1. Cs2S2O3·H2O (C2/m), (311) surface: ML-DFT (r2SCAN) surface energy γ 0.18 J/m^2
2. Mn2Cr6V (C2/m), neutral vacancy on the vanadium sublattice, V-rich growth conditions: ML-DFT (r2SCAN) ΔE_f 2.57 eV
3. glassy Se-Sb-Ag (18 at.% Sb and 18 at.% Ag, balance Se): ML-r2SCAN+rVV10 (remark: a learned potential made the glass) energy of formation ΔE_f -0.06 eV/atom
4. Rh12MoTcTa2 (Cmcm): ML-DFT (r2SCAN) plasma frequency 4.69 eV
5. glassy Ga-As-S-Bi (45 at.% As, 5 at.% S and 4 at.% Bi, balance Ga): ML-r2SCAN+rVV10 (remark: a learned potential made the glass) energy of formation ΔE_f -0.20 eV/atom
6. SeS (P212121): ML-r2SCAN+rVV10 hole effective mass m_p* 1.49 m₀
7. Ba2NaYbBi2O9 (R-3): ML-hybrid DFT (HSE06) estimated band gap 2.64 eV
8. amorphous As48Al44Sr8 oxynitride with 7% N: an ML model of a learned potential ρ 3.53 g cm⁻³
9. Cu2SrTe2(111) surface (Pnma): ML-RPBE RPBE-calculated adsorption energy E_ads for CH3 1.34 eV
10. LaGa2(10-12)/KHoS2(10-14) stack: ML-r2SCAN+rVV10 (remark: this method failed a lab check) work per unit area to separate the interface into two free surfaces 0.97 J/m^2
11. junction between Ga0.8125Al0.1875P and Zn0.5Cd0.5S0.25Se0.75 (substrate: GaAs0.1875P0.8125(110)): ML-HSE06 + SOC (remark: this method failed a lab check) ΔE_c (Zn0.5Cd0.5S0.25Se0.75 relative to Al0.1875Ga0.8125P) -0.59 eV
12. TaNiPt4 (P-3m1): ML-DFT (PBEsol) ρ(300 K) 19.3 micro-ohm cm
13. Pt(100)/Rb2PbCl6(100) stack: ML-r2SCAN+rVV10 (remark: this method failed a lab check) work per unit area to separate the interface into two free surfaces 0.63 J/m^2
14. ScNi2ErO5(102) surface (Pmc21): ML-r2SCAN+U+rVV10 surface energy γ 1.77 J/m^2
15. film of ReTi on amorphous HfSiO4: ML-DFT (r2SCAN) (remark: a learned potential made the glass) W_sep (unrelaxed) 2.62 J/m^2
16. RbNbB2O6 (Cc): ML-DFT (r2SCAN) hole effective mass m_p* 3.24 m₀